Learned estimates of DFT results for known or invented materials (not first-principles results)

With ML-r2SCAN+rVV10, we obtain for Cu3Au(111) deposited on Sn-terminated Ti2SnC(0001) (remark: this method failed a lab check) an interfacial work of separation of 2.24 J/m^2.

With ML-r2SCAN+rVV10, we obtain for Sn2As2Se6 in P2_1/c, monoclinic (calculated at 300 K) an isotope-pure lattice thermal conductivity (LTC) of 0.45 W/mK.